| Crystal | Symmetry | Case | Method | Remark | Result |
|---|---|---|---|---|---|
| Sr impurity in Pd at T = 600 K | - | - | ML-r2SCAN | - | free energy change per solute atom on segregation from the bulk to grain boundaries -1.07 eV |
| Ge34S34Se32 glass | - | - | ML-r2SCAN+rVV10 | a learned potential made the glass | E 16.7 GPa |
| amorphous Fe72Zr13Ni10Al5 | - | - | ML-r2SCAN | a learned potential made the glass | material density 7.39 g/cm3 |
| Cr3C (001) (Pnma)/NiO (100) (Fm-3m), lattice match 2 | - | - | ML-r2SCAN+rVV10 with HSE06 band edges | this method failed a lab check | electron injection barrier 2.16 eV |
| Y8Al16Fe3GeRu4 | P4/mmm | - | ML-r2SCAN | - | plasma frequency 1.81 eV |
| VPt deposited on Si (111), with Pt segregated at the interface | - | - | ML-r2SCAN with HSE06 band edges | this method failed a lab check | electron injection barrier 0.70 eV |
| SmScS2O | Pna21 | (110) surface | ML-r2SCAN | 4f levels left out | ionisation energy 6.04 eV |
| amorphous Zr71Sn29 oxide | - | - | ML-r2SCAN+rVV10 | a learned potential made the glass | energy of formation -3.10 eV/atom |